Machine-learning estimates for materials that may not exist (not calculations)

Formula & Space group & System & Theory & Remark & Result \\
\hline
ZrOs–ZnO(000$\bar{1}$) interface & - & - & ML-r²SCAN & - & interface energy -1.55 J/m² \\
PtSn2 on InAlP2(110) & - & - & ML-r²SCAN with HSE06 band edges & this method failed a lab check & electron barrier 1.23 eV \\
SrInVPd$_6$ & P3m1 & - & ML-r²SCAN+U & without LO-TO splitting & top optical phonon 239 cm-1 \\
Ru(0001) on NaF(001) (rock salt structure) & - & - & ML-r²SCAN+rVV10 with HSE06 band edges & - & electron barrier 4.35 eV \\
C$_6$H$_6$Cl$_2$HgN$_2$O & P$\bar{1}$ & - & ML-r²SCAN+rVV10 & - & estimated band gap 2.76 eV \\
CaCN$_2$ & R$\bar{3}$m & phosphorus replacing nitrogen & ML-r²SCAN with HSE06 band edges & further charges may be stable & transition level above valence band (+1/0) 0.89 eV \\
PuMoB$_4$ & Pbam & - & ML-r²SCAN & - & energy of formation -0.59 eV/atom \\
Bi$_2$OSe$_2$ & P4/nmm & (001) face & ML-r²SCAN+rVV10 & - & ionization energy 5.43 eV \\
K(110)/TiSi$_2$(010) (C49 type) stack & - & - & ML-r²SCAN+rVV10 & this method failed a lab check & work of separation 0.94 J/m² \\
BaYBS$_4$ & P2$_1$/m & - & ML-r²SCAN & - & hole mass 0.83 m_e \\
SbCoO$_3$ & Pnma & bromine replacing oxygen & ML-HSE & further charges may be stable & transition level above valence band (+1/0) 2.08 eV \\
CuNi(IrO3)2 & C2/c & - & ML-r²SCAN+U & - & estimated band gap 0.00 eV \\
film of Au$_3$Ir on HfO$_2$ & - & - & ML-r²SCAN & a learned potential made the glass; this method failed a lab check & effective work function 4.85 eV \\
ScRuNOF$_6$ & Imm2 & - & ML-HSE & - & estimated band gap 3.74 eV \\
La$_2$AgRh$_4$Si$_3$ & P$\bar{4}$m2 & - & ML-r²SCAN & - & shear modulus 42.7 GPa \\
CaZr$_4$N$_6$ & Cmcm & - & ML-r²SCAN & - & energy of formation -1.80 eV/atom \\
Cu4Ti5Si4O22 & C2/m & at 300 K & ML-r²SCAN & - & isotopically pure lattice thermal conductivity 2.98 W/(m K) \\
Zn$_4$B$_{12}$TeSe$_3$N$_{12}$ & C2/m & - & ML-HSE & - & estimated band gap 2.58 eV \\
LiCa$_3$SbO$_6$ & P$\bar{1}$ & - & ML-r²SCAN & - & electronic permittivity 3.41 \\
ZnCo$_2$C$_2$ & Cmce & - & ML-r²SCAN & without LO-TO splitting & top optical phonon 944 cm-1 \\
Cd$_2$SnTe$_2$S & Cmc2$_1$ & (110) face, from the bulk band edges & ML-r²SCAN+rVV10 & - & ionization energy 5.27 eV \\
tetragonal Ta$_2$B(001) contact to InSe(0001) [P$\bar{6}$m2] & - & - & ML-r²SCAN+rVV10 with HSE06 band edges & this method failed a lab check & electron barrier 0.58 eV \\
non-crystalline Al$_{0.58}$Zr$_{0.34}$Ti$_{0.08}$O$_{1.71}$ & - & - & ML-r²SCAN+rVV10 & a learned potential made the glass & formation energy -3.39 eV/atom \\
MgCrSe$_2$ & P4/mmm & - & ML-r²SCAN & - & bulk modulus 73 GPa \\
non-crystalline Ca$_{0.94}$Si$_{0.06}$O$_{1.06}$ & - & - & ML-r²SCAN+rVV10 & a learned potential made the glass & formation energy -3.02 eV/atom \\
two-layer MgSO$_3$(H$_2$O) & - & - & ML-r²SCAN+rVV10 & this method failed a lab check & work of separation 0.437 J/m² \\
CaBi$_2$–Ga$_2$AsSb(001) interface & - & - & ML-r²SCAN with HSE06 band edges & this method failed a lab check & electron barrier -0.05 eV \\
(Ba,In)O$_x$-inserted amorphous SiO$_2$/HfO$_2$ at a cation dose of 3.6×10¹⁴ cm⁻² (50% Ba, 50% In) & - & - & ML-r²SCAN & a learned potential made the glass; this method failed a lab check; the HfO2 is largely crystalline & threshold shift -0.909 V \\
SrMgPt$_2$ & P6$_3$/mmc & neutral platinum monovacancy, platinum chemical potential at its upper limit & ML-r²SCAN & - & defect formation energy 1.54 eV \\
Sc3GaPdAgIn3 & I4mm & - & ML-r²SCAN & - & plasma frequency 3.30 eV \\
amorphous SiO$_2$/HfO$_2$ stack with an oxide layer whose cations are 75% cerium and 25% lanthanum & - & - & ML-r²SCAN & a learned potential made the glass; this method failed a lab check; the HfO2 is largely crystalline & threshold shift -0.510 V \\
Nb & - & dilute-limit Ge incorporation & ML-r²SCAN & - & heat of solution from its element -1.02 eV \\